triclinic Sr₃CrSbO₇ [P1̄, #2] | ML-r2SCAN+U | P-wave velocity VP: 6.6 km/s